Surrogate-model predictions

1. cubic LaMg₃ (110) on top of cubic La₂Hf₂O₇ (110): estimated r2SCAN+rVV10 (remark: this method failed a lab check: work of separation) interface separation energy 0.93 J m-2
2. hexagonal TaSi₂ (0001) on top of tetragonal Ba₂Nb₅O₉ (001): estimated r2SCAN+rVV10 interface separation energy 1.9 J m-2